Predictions of a model fitted to DFT for known or invented materials.

We ran ML-r2SCAN+rVV10 on Tm2Si5TeO15 (space group C2) and found that its hole mass is 7.1 m_e.
We ran ML-r2SCAN+rVV10 on Rb9Bi3SbAu3S12 (space group C2/c) and found that its hole mass is 5.2 m_e.
We ran ML-r2SCAN+rVV10 on Na2CuHgBr6 (space group C2/m) and found that its hole mass is 3.6 m_e.
We ran ML-HSE06 with spin-orbit coupling where it matters, averaged at 300 K, over all directions on NpTl2GeSe4 (space group P2/m) and found that its mean hole mass in HSE06 is 0.39 mₑ.
When ordered Mg0.5Cd0.5S (space group Cm) is calculated with ML-r2SCAN meta-GGA, the hole mass is 1.19 m_e.
When VMgLa2O6 (space group P21/c) is calculated with ML-r2SCAN+U, the hole mass is 10.0 m_e.
We ran ML-r2SCAN+rVV10 on AlYBa2Se5 (space group Cmc21) and found that its hole mass is 1.16 m_e.
We ran ML-r2SCAN+rVV10 on PbAgNO3 (space group Aem2) and found that its hole mass is 1.62 m_e.
When Be3La5Ba2Si5N15 (space group P3) is calculated with ML-r2SCAN meta-GGA, the hole mass is 1.94 m_e.
We ran ML-r2SCAN+rVV10 on AlC5SeN5Cl3 (space group P21/c) and found that its hole mass is 6.7 m_e.
We ran ML-r2SCAN meta-GGA on CoKF6 (space group R-3m) and found that its hole mass is 6.2 m_e.
We ran ML-r2SCAN meta-GGA on Mg3Ca2F10 (space group C2/m) and found that its hole mass is 12.3 m_e.